Ta5TiNb2Si6C (C2/m, #12) | ML-DFT (r2SCAN) | cohesive energy 6.90 eV per atom
Hf4Zr4NiRh2N2 (P63/mmc, #194) | ML-DFT (r2SCAN) | cohesive energy 6.70 eV per atom
Na4ZrSe4 (P42/nmc, #137) | ML-r2SCAN+rVV10 | cohesive energy 3.76 eV per atom
Y2IrPtIn4 (Amm2, #38) | ML-DFT (r2SCAN) | cohesive energy 4.59 eV per atom
Cd5OSe4 (Cmc21, #36) | ML-r2SCAN+rVV10 | cohesive energy 2.79 eV per atom
B32H32N6O2 (P-1, #2) | ML-r2SCAN+rVV10 | cohesive energy 4.78 eV per atom
Y8Al3Zn3InGe (Pmm2, #25) | ML-DFT (r2SCAN) | cohesive energy 3.91 eV per atom
Sr5Ga2Sn4As2Pd12 (C222, #21) | ML-DFT (r2SCAN) | cohesive energy 4.07 eV per atom
RbCe2MnBr9 (Pmmm) | ML-DFT (r2SCAN) | cohesive energy 3.73 eV per atom
Sr4Ga3Sn (R-3m, #166) | ML-DFT (r2SCAN) | cohesive energy 2.82 eV per atom
V6TaO12 (R-3, #148) | ML-DFT (r2SCAN) | cohesive energy 6.39 eV per atom
La2AsSe (R-3m, #166) | ML-r2SCAN+rVV10 | cohesive energy 5.65 eV per atom
Ti3TaNi12 (Im-3m, #229) | ML-DFT (r2SCAN) | cohesive energy 5.26 eV per atom
Rb4La3SbSe8 (R-3m, #166) | ML-r2SCAN+rVV10 | cohesive energy 4.30 eV per atom
ZnTa2O5 (P-42m) | ML-DFT (r2SCAN) | cohesive energy 6.53 eV per atom
ZnMnTh2O6 (R3, #146) | ML-DFT (r2SCAN) | cohesive energy 6.45 eV per atom
Mn6Nb2V4GaFe (C2, #5) | ML-DFT (r2SCAN) | cohesive energy 4.28 eV per atom
RbAg5S3 (Pmma, #51) | ML-r2SCAN+rVV10 | cohesive energy 3.24 eV per atom
Nd12Ti13Nb3Ga3Cu9 (P21) | ML-DFT (r2SCAN) | cohesive energy 4.46 eV per atom
LaAlN2 (C2, #5) | ML-DFT (r2SCAN) | cohesive energy 5.82 eV per atom
La2Fe3CuRh4 (Cmcm) | ML-DFT (r2SCAN) | cohesive energy 5.11 eV per atom
Hf6V9Te20 (Cmmm, #65) | ML-DFT (r2SCAN) | cohesive energy 4.37 eV per atom
In4CuTe3AuSe3Br2 (Cm, #8) | ML-r2SCAN+rVV10 | cohesive energy 3.15 eV per atom
K2RuTaAs6 (Cmmm, #65) | ML-DFT (r2SCAN) | cohesive energy 3.69 eV per atom
Y2Be3N4 (Fmmm, #69) | ML-DFT (r2SCAN) | cohesive energy 5.67 eV per atom
Mg2Ta2O5 (R-3, #148) | ML-DFT (r2SCAN) | cohesive energy 6.46 eV per atom
ordered HgSe0.5S0.5 (R3m, #160) | ML-r2SCAN+rVV10 | cohesive energy 1.98 eV per atom
C7H4BClF3KO (P21/c, #14) | ML-r2SCAN+rVV10 | cohesive energy 5.19 eV per atom
ordered Zr1.5Ti3.5S (C2, #5) | ML-r2SCAN+rVV10 | cohesive energy 5.51 eV per atom
Y2Hg2S5 (I4/m) | ML-r2SCAN+rVV10 | cohesive energy 4.16 eV per atom
NbZrN (P-1, #2) | ML-DFT (r2SCAN) | cohesive energy 6.88 eV per atom
BaCa2MgSi2O8 (P-3m1, #164) | ML-DFT (r2SCAN) | cohesive energy 6.11 eV per atom